Q: What does ML-HSE06 + spin-orbit coupling give for the interface of In<sub>0.9375</sub>Al<sub>0.0625</sub>As<sub>0.875</sub>Sb<sub>0.125</sub> with Al<sub>0.6875</sub>Ga<sub>0.3125</sub>As<sub>0.4375</sub>Sb<sub>0.5625</sub> on InP(001) (remark: this method failed a lab check)?
A: The conduction band offset (Al<sub>0.6875</sub>Ga<sub>0.3125</sub>As<sub>0.4375</sub>Sb<sub>0.5625</sub> relative to In<sub>0.9375</sub>Al<sub>0.0625</sub>As<sub>0.875</sub>Sb<sub>0.125</sub>) is 1.11 eV.

Q: What does ML-r²SCAN give for SrLa<sub>7</sub>GaCr<sub>7</sub>O<sub>24</sub> (space group R3, rhombohedral)?
A: The enthalpy of formation is -3.08 eV per atom.

Q: What does ML-r²SCAN+U give for the lithium strontium lead oxide Li<sub>2</sub>SrPbO<sub>4</sub> (space group I-42m, tetragonal) (remark: without LO-TO splitting)?
A: The highest phonon wavenumber at q = 0 (without LO–TO splitting) is 599 cm-1.

Task: estimate the ML-DD-RSH-CAM result for Eu on Sr's site in Sr2SnO4 (space group Cmce) (remark: further charges may be stable).
Answer: donor level (+/0) above E<sub>v</sub> 3.96 eV

Q: What does ML-r²SCAN with HSE06 band edges give for Sm substituting for Cu in ZnCu2SiTe2S2 (space group C2, no. 5) (at the allowed chemical potentials that minimize its formation energy) (remark: further charges may be stable)?
A: The formation energy with the Fermi level at midgap is 3.49 eV.

Task: estimate the ML-r²SCAN+rVV10 with HSE06 band edges result for a film of Pt<sub>3</sub>Sn(111) on CaO(110) (rock salt structure).
Answer: Schottky barrier height for electrons 2.53 eV

Q: What does an ML model of a learned potential give for amorphous As22Ga78?
A: The density ρ is 4.80 g cm⁻³.

Q: What does ML-r²SCAN give for the (111) face of intermetallic Zr<sub>2</sub>Ni<sub>9</sub>Cu (space group P4/mmm, tetragonal)?
A: The work function is 4.36 eV.

Q: What does ML-r²SCAN give for AlGaAs<sub>2</sub>(110) contacted by WNi<sub>4</sub>?
A: The interface energy is 0.90 J m-2.

Task: estimate the ML-r²SCAN result for a pair of Bi_Ge and Ge_Bi antisite defects in TiGeBi (space group P4/nmm, tetragonal) (charge: 0).
Answer: energy cost of swapping two nearby atoms 0.78 eV

Task: estimate the ML model of a dielectric-dependent hybrid + spin-orbit coupling result for the interface of β-Al<sub>0.5</sub>In<sub>0.25</sub>Ga<sub>1.25</sub>O<sub>3</sub> with β-Al<sub>1.25</sub>In<sub>0.5</sub>Ga<sub>0.25</sub>O<sub>3</sub> on β-Al<sub>0.25</sub>Ga<sub>1.75</sub>O<sub>3</sub>(010) (remark: this method failed a lab check).
Answer: valence band offset (β-Al<sub>0.5</sub>In<sub>0.25</sub>Ga<sub>1.25</sub>O<sub>3</sub> relative to β-Al<sub>1.25</sub>In<sub>0.5</sub>Ga<sub>0.25</sub>O<sub>3</sub>) 0.24 eV

Task: estimate the ML-r²SCAN result for a-SiO<sub>2</sub>/a-HfO<sub>2</sub> (oxide layer: 75% Ag + 25% Ta) (remark: a learned potential made the glass; this method failed a lab check; the HfO2 is largely crystalline).
Answer: threshold voltage shift -0.857 V

Q: What does ML-r²SCAN+rVV10 with HSE06 band edges give for a film of Al(111) on AlF<sub>3</sub>(10−10) (rhombohedral trifluoride structure)?
A: The Schottky barrier height for electrons is 1.97 eV.

Q: What does ML-r²SCAN give for the (120) surface of SrSnRaO4 (space group P212121)?
A: The surface energy per unit area is 0.93 J m-2.

Q: What does ML-r²SCAN+rVV10 give for the (001) face of intermetallic KPd<sub>8</sub>Ga<sub>14</sub> (space group I4/mmm, tetragonal)?
A: The work function is 2.04 eV.

Task: estimate the ML-r²SCAN+rVV10 with HSE06 band edges result for a face-centered cubic Pt(111)/cubic BN(110) Schottky contact (remark: this method failed a lab check).
Answer: Schottky barrier height for electrons 3.24 eV

Task: estimate the ML-r²SCAN+rVV10 result for the (01-15) face of copper tin telluride CuSn<sub>15</sub>Te<sub>16</sub> (space group R3m, rhombohedral).
Answer: surface energy per unit area 0.37 J m-2

Q: What does ML-r²SCAN give for the lanthanum iridium platinum sulfide La<sub>8</sub>Ir<sub>3</sub>Pt<sub>9</sub>S<sub>20</sub> (space group I-4m2, tetragonal)?
A: The electrical resistivity at 300 K is 141 μΩ·cm.

Task: estimate the ML-r²SCAN with HSE06 band edges result for GaN(10-10) contacted by Ni<sub>5</sub>Ga<sub>3</sub> (remark: this method failed a lab check).
Answer: Schottky barrier height for electrons 1.20 eV

Task: estimate the ML-r²SCAN with HSE06's shift result for amorphous B59Ni41 oxide (remark: a learned potential made the glass; this method failed a lab check).
Answer: predicted optical gap E<sub>opt</sub> from Tauc extrapolation 4.99 eV

Q: What does ML-r²SCAN with HSE06 band edges give for GaN(10-10) contacted by NbCrN (remark: this method failed a lab check)?
A: The Schottky barrier height for electrons is 0.81 eV.

Q: What does ML-r²SCAN give for intermetallic Zr<sub>5</sub>ZnBi<sub>3</sub> (space group P6<sub>3</sub>/mcm, hexagonal)?
A: The mean linear CTE at 300 K is 10.2 10⁻⁶/K.

Q: What does ML-GGA-PBEsol give for the (20-21) face of manganese aluminum carbide Mn<sub>2</sub>AlC (space group P6<sub>3</sub>/mmc, hexagonal)?
A: The work function is 4.52 eV.

Task: estimate the ML-r²SCAN+rVV10 with HSE06 band edges result for the hexagonal MoSe<sub>2</sub>(0001)/cubic SiGe(110) heterointerface.
Answer: valence band offset (MoSe<sub>2</sub> relative to SiGe) -0.37 eV